Machine-learning estimates, not calculations

{"formula": "β-Ga2O3", "sg": "C2/m", "case": "Ca in place of one Ga atom paired with Y replacing a Ga atom", "xc": "ML-predicted HSE06", "neutral-state association energy [eV]": 0.09}
{"formula": "wurtzite GaN", "case": "Fe_i-H_i complex", "xc": "ML-predicted HSE06", "binding energy with pair and constituents neutral [eV]": 1.62}
{"formula": "rhombohedral perovskite LaAlO3", "case": "In on La's site next to interstitial C", "xc": "surrogate HSE06", "remark": "shallow levels aren't counted", "energy of the -1/-2 transition below the conduction band bottom [eV]": 1.17}
{"formula": "3C-SiC", "sg": "F-43m", "case": "complex of O on the Si sublattice and one Bi atom in place of a host C atom at nearest-neighbour separation", "xc": "surrogate HSE06", "remark": "shallow levels aren't counted", "ε(+3/+2) measured down from the conduction band edge [eV]": 2.2}
{"formula": "diamond", "case": "-1 state of diffusing I interstitials", "xc": "surrogate r2SCAN", "migration barrier [eV]": 5.96}
{"formula": "monoclinic ZrO2", "case": "one N atom in place of a host O atom adjacent to interstitial C", "xc": "ML-HSE06", "binding energy with the Fermi level at mid-gap [eV]": 2.5}
{"formula": "wurtzite ZnO", "sg": "P63mc", "case": "C on O's site next to Cd on Zn's site", "xc": "ML-HSE06", "binding energy for C_O(+1) + Cd_Zn(0) → C_O–Cd_Zn(+1) [eV]": 0.69}
{"formula": "Si2N2O", "case": "Mo on interstitial sites with charge +1, orthorhombic", "xc": "surrogate HSE06", "migration barrier [eV]": 0.55}